Estimated by a model fitted to DFT

Formula & Space group & System & Theory & Remark & Result \\
\hline
HZO & Pc & vacancy–Cu complex (V_{Zr}–Cuᵢ), ordered alloy & ML-predicted HSE06 & - & complex binding energy (positive = bound) for V_{Zr}′ + Cuᵢ•• -> (V_{Zr}–Cuᵢ)• 2.53 eV \\
4H-silicon carbide & P6₃mc & As–S complex (As_{C}–S_{C}) & ML-estimated HSE06 & shallow levels aren't counted & double donor level (1+/2+) above E_v 2.32 eV \\
magnesium oxide & - & Ga–P complex (Ga_{Mg}–P_{O}) & ML-estimated HSE06 & shallow levels aren't counted & transition level (4+/6+) below E_c 6.34 eV \\
silicon & - & Ga–Se complex (Ga_{Si}–Se_{Si}) & ML-estimated HSE06 & - & complex binding energy (positive = bound) for neutral defects 1.89 eV \\
SiGe & F-43m & Co migration by the interstitial mechanism, ordered zinc-blende, charge +1 & estimated r2SCAN & - & migration barrier 0.65 eV \\
rutile tin dioxide & - & diffusion of the Ge_{Sn}-V_{Sn} complex, charge state -4 & ML-r2SCAN & - & migration barrier 2.31 eV \\
Ti & P63/mmc & K migration by the vacancy mechanism, hcp, on Ti's site, paired with a vacancy of Ti & ML-r2SCAN & - & migration barrier 1.23 eV \\
aluminum nitride & - & Ca–Nb complex (Ca_{Al}–Nb_{Al}) & ML-estimated HSE06 & - & complex binding energy (positive = bound) for Ca_{Al}′ + Nb_{Al}× -> (Ca_{Al}–Nb_{Al})′ 0.18 eV \\
cubic yttrium oxide & - & Si–N complex (Si_{Y}–Nᵢ) & ML-predicted HSE06 & - & complex binding energy (positive = bound) for Si_{Y}• + Nᵢ• -> (Si_{Y}–Nᵢ)•• 1.24 eV \\
m-hafnium oxide & - & Y–vacancy complex (Y_{Hf}–V_{Hf}) & ML-estimated HSE06 & - & complex binding energy (positive = bound) for neutral defects 0.96 eV \\
alpha-tin monoxide & - & P–F complex (P_{Sn}–Fᵢ) & ML-HSE06 & - & complex binding energy (positive = bound) for neutral defects 1.05 eV \\
α-alumina & R3̄c & Ca–O complex (Ca_{Al}–O_{Al}) & surrogate HSE06 & shallow levels aren't counted & double donor level (1+/2+) above E_v 0.88 eV \\
tetragonal strontium titanate & I4/mcm & Be–Cl complex (Be_{Ti}–Cl_{O}) & estimated HSE06 & - & complex binding energy (positive = bound) for Be_{Ti}× + Cl_{O}• -> (Be_{Ti}–Cl_{O})• 0.91 eV \\
rhombohedral LaAlO3 & R-3c & Na on La's site next to Zn on Al's site & estimated HSE06 & - & complex binding energy (positive = bound) for Fermi energy at the conduction band edge -0.28 eV \\
gallium arsenide & - & Ba–In complex (Ba_{Ga}–In_{Ga}) & ML-estimated HSE06 & shallow levels aren't counted & acceptor level (1-/0) above E_v 0.37 eV \\
beta-Ga2O3 & C2/m & P on O's site next to Y on Ga's site & ML-predicted HSE06 & shallow levels aren't counted & donor level (0/1+) below E_c 1.48 eV \\
bulk 2H-tungsten diselenide & - & interstitial Cu diffusion, charge state +1 & ML-estimated r2SCAN & - & migration barrier 0.66 eV \\
IGZO & P2/m & Na–O complex (Naᵢ–Oᵢ), ordered alloy & estimated HSE06 & - & complex binding energy (positive = bound) for Fermi energy at mid-gap 0.17 eV \\
alpha-quartz silica & P3₂21 & Ga–Sc complex (Ga_{Si}–Sc_{Si}) & ML-estimated HSE06 & - & complex binding energy (positive = bound) for Ga_{Si}′ + Sc_{Si}× -> (Ga_{Si}–Sc_{Si})′ 0.66 eV \\
tungstenite (tungsten disulfide) & P6₃/mmc & Ta–Te complex (Ta_{W}–Te_{S}) & ML-HSE06 & - & complex binding energy (positive = bound) for Fermi energy at the valence band edge -0.05 eV \\
zircon-type ZrSiO₄ & - & Sc–vacancy complex (Sc_{Zr}–V_{Si}) & ML-estimated HSE06 & shallow levels aren't counted & acceptor level (1-/0) above E_v 1.13 eV \\
cuprite cuprous oxide & - & interstitial N diffusion, charge state 0 & surrogate HSE06 & - & migration barrier 1.07 eV \\
GaSb & F-43m & Hf migration by the interstitial mechanism, zinc-blende, charge +1 & ML-estimated HSE06 & - & migration barrier 1.8 eV \\
hexagonal boron nitride & - & substitutional Al on the B site complexed with a vanadium interstitial & estimated HSE06 & - & complex binding energy (positive = bound) for Al_{B}× + vanadiumᵢ′ -> (Al_{B}–vanadiumᵢ)′ 2.89 eV \\
zinc oxide & - & vacancy–Fe complex (V_{Zn}–Feᵢ) & ML-HSE06 & - & complex binding energy (positive = bound) for V_{Zn}′′ + Feᵢ•• -> (V_{Zn}–Feᵢ)× 4.23 eV \\
sinoite (disilicon dinitride oxide) & - & Ag–S complex (Ag_{Si}–S_{O}) & ML-predicted HSE06 & shallow levels aren't counted & triple acceptor level (3-/2-) above E_v 4.04 eV \\
orthorhombic nickel monosilicide & - & diffusion of the Pt_{Si}-V_{Si} complex & ML-predicted r2SCAN & - & migration barrier 1.8 eV \\
zircon-type hafnium silicate & - & Ag–P complex (Ag_{Hf}–P_{O}) & estimated HSE06 & shallow levels aren't counted & triple acceptor level (3-/2-) above E_v 3.98 eV \\
diamond-cubic carbon & - & diffusion of the Nb_{C}-V_{C} complex, charge state +1 & ML-predicted HSE06 & - & migration barrier 9.8 eV \\
ZrO2 & P42/nmc & N migration by the vacancy mechanism, tetragonal, on O's site, paired with a vacancy of O, charge -1 & estimated r2SCAN & - & migration barrier 2.38 eV \\
zinc selenide & - & Fe–Li complex (Fe_{Zn}–Li_{Zn}) & ML-estimated HSE06 & - & complex binding energy (positive = bound) for neutral defects 0.71 eV \\
alpha-quartz germanium dioxide & - & In–H complex (In_{Ge}–Hᵢ) & surrogate HSE06 & shallow levels aren't counted & donor level (0/1+) below E_c 4.94 eV \\